Estimated by a model fitted to DFT

zinc-blende InP in F-43m, Ba on In's site next to a vacancy of P by surrogate HSE06 hybrid DFT → E_bind (n-type limit, EF = Ec, > 0 is attractive) 0.76 eV